Estimates, from a fitted model

For each compound: ML-estimated elastic constant C11 [GPa]; ML-estimated formation enthalpy [eV/atom]
Cr₀.₃Sc₀.₇H₃ (chromium scandium hydride): 160 -0.35
Ce2Sc3Ga4Rh4: 150 -0.87
VCr₄Si₄Ni₄: 260 -0.43
SiAg₂F₆: 63 -2.43
CBr₃: 11 0.00
GdZn₀.₉₄Ga₀.₀₆ intermetallic: 90 -0.41
YbNdS₃ (ytterbium neodymium sulfide): 130 -2.28
Cs₇Pt₂I₁₂Br₃: 17 -1.15
Ho₆AlPO₁₃: 250 -3.73
RbCl₀.₃Br₀.₇: 33 -2.09
Al0.68Mg0.12Co6.32W0.88: 270 -0.08
B₂Rh: 380 -0.26
NbTi0.98V0.02Pr: 100 -0.01
SnO3: 220 -1.18
Mg₀.₉₉Mn₀.₀₁O₂H₂: 160 -1.92
Pr0.04Sr0.96: 18 -0.01
Cu₀.₉₉₇₇Co₀.₀₀₂₃ intermetallic: 170 0.00
NdO₆ (neodymium oxide): 60 -1.18
K₀.₆Na₀.₄ClO₃: 43 -0.80
Al₂Si₂S₇: 60 -1.05
K₀.₉₇Tl₀.₀₃I (potassium thallium iodide) (space group Fm-3m, #225): 27 -1.65
ScCo₀.₃₇₆C₀.₅₆₄ (scandium cobalt carbide): 220 -0.58
Ce₀.₄₉Nd₂Zr₁.₅₁O₇ (cerium neodymium zirconium oxide): 260 -3.81
Pb₀.₉₆Co₀.₀₄I₂ (lead cobalt iodide): 30 -0.58
PdAs₂S₆: 41 -0.18
F₇MgSiTl: 80 -3.27
ScB₂VNi₂: 350 -0.61
Gd3Co29Ge4B10: 300 -0.36
SnMoO₅ (tin molybdenum oxide): 110 -1.88
CeOs₄Fe₁₂ intermetallic: 250 -0.01
Nb₃Al₀.₀₅Sn₀.₉₅ intermetallic: 240 -0.17
TiAl6Cd3SeS13: 62 -1.20